A fitted model's guesses for known or invented materials

| formula | symmetry | method | estimated band-gap energy [eV] |
|---|---|---|---|
| Na3CaPd2C8 | Pm | ML-GW (G0W0@r2SCAN) | 1.42 |